Estimates, from a fitted model

For each compound: ML-estimated band gap [eV]; ML-estimated bulk modulus [gigapascals]; ML-estimated modulus of rigidity [GPa]
lithium zinc barium phosphide (LiZn0.94Ba0.06P) [F-43m, #216], 1.98, 62, 53
MnSr2Si2S6O, 3.62, 51, 22
indium zinc oxide (In1.83Zn0.17O3), 3.59, 170, 61
tantalum gallium manganese oxide (TaGa0.98Mn0.02O4), 4.47, 230, 90
O11H7, 3.65, 11, 7.9
Zn10Rb9B3Se11S8, 3.06, 24, 12
RbZrAgS3, 1.82, 38, 21
RhAgGeS4, 1.36, 79, 29
Cs2LiBiBr1.71I4.29 [Fm-3m, #225], 2.06, 13, 7.2
rubidium gadolinium cadmium selenide (RbGdCdSe3), 2.71, 28, 15
ZnTaNO2, 2.77, 200, 90
Ba0.2Ca0.8O2 [C2/c], 4.60, 90, 44
CdKAsS4 [Ama2, #40], 2.65, 20, 10
potassium magnesium bromide (KMgBr3), 6.22, 21, 11
MnSb2Pb4.6Ag0.4O11, 2.37, 90, 37
Ba0.3Sr1.7ZnWO6, 3.64, 140, 57
HfS1.8Te0.2, 1.11, 39, 26
rubidium sodium platinum carbide (Rb0.8Na1.2PtC2), 1.64, 43, 20
thallium zinc chromium telluride (TlZn3CrTe5), 0.78, 32, 17
Ca2NI, 2.86, 58, 35
Ag1.98Au0.02Ga2SeS3, 2.42, 61, 20
CdBi4P3S3O9, 2.59, 56, 29
osmium gallium silicide (OsGa0.4Si1.6), 0.48, 210, 100
AgSbSe1.95Te0.05, 0.75, 48, 17
Hg5Sn3Ag3Na3Te14, 0.65, 29, 11
KAg2Sb0.6Ta0.4S4, 2.05, 30, 12
barium erbium thulium telluride (BaEr0.6Tm1.4Te4), 1.35, 41, 22
indium tin selenide (InSnSe4), 1.48, 26, 14
double perovskite BiSmSr2O6, 2.54, 120, 58
K5SbCl2O3, 3.85, 22, 11
BiSeCl [P63mc, #186], 1.33, 30, 12
terbium neodymium nitride (Tb0.75Nd0.25N) [Fm-3m, #225], 1.31, 160, 100